Machine-learning estimates, not calculations

When Zr_i with charge 0 in GaP (zinc-blende) is calculated with ML-estimated HSE06, the diffusion barrier is 1.69 eV.
We ran ML-HSE06 on a nearest-neighbor pair of Si substituting for Ge and In at a Ge site in germanium and found that its binding energy (positive if they attract) (In_Ge(-1) + Si_Ge(0) → In_Ge–Si_Ge(-1)) is 0 eV.
We ran estimated HSE06 on C on N's site next to C on N's site in beta-Si3N4 and found that its energy gain upon C_N(0) + C_N(0) → C_N–C_N(0) is 0.83 eV.
When a single Cu interstitial adjacent to the Nb_Al substitutional defect in sapphire (Al2O3) is calculated with ML-estimated HSE06 (remark: shallow levels aren't counted), the -1/-2 thermodynamic level (from VBM) is 7.67 eV.
When the Te_O-K_i pair in antiferrodistortive SrTiO3 is calculated with estimated HSE06 (remark: shallow levels aren't counted), the (+7/+5) level measured from the valence band maximum is 0.71 eV.
We ran ML-HSE06 on calcium replacing an aluminum atom next to nickel in place of one aluminum atom in wurtzite AlN and found that its binding energy (positive if they attract) (Ca_Al(+1) + Ni_Al(0) → Ca_Al–Ni_Al(+1)) is 0.63 eV.
When Nb-site Br with an adjacent Nb vacancy in Nb in Im-3m (bcc) is calculated with estimated r2SCAN, the migration barrier is 1.12 eV.
When Cl occupying one C site and one P atom in place of a host C atom on neighbouring sites in 3C-SiC is calculated with ML-HSE06, the binding energy (positive if they attract) (Fermi level at mid-gap) is -1.18 eV.
When a nearest-neighbor pair of S substituting for O and Na replacing a Ga atom in β-Ga2O3 in C2/m is calculated with ML-predicted HSE06, the binding energy of the +2 complex is 3.73 eV.
We ran estimated r2SCAN on Nb migration by the vacancy mechanism in ZrO2 in P42/nmc (tetragonal, on Zr's site, paired with a vacancy of Zr, charge -3) and found that its kinetic barrier to long-range diffusion is 3.43 eV.
We ran surrogate HSE06 on interstitial H next to interstitial K in rock-salt MgO and found that its binding energy (attraction positive) for H_i(-1) + K_i(+1) → H_i–K_i(0) is 0.78 eV.
When the H interstitial next to a single Ni interstitial in wurtzite ZnO is calculated with ML-predicted HSE06, the charge-neutral pair binding energy is 0.25 eV.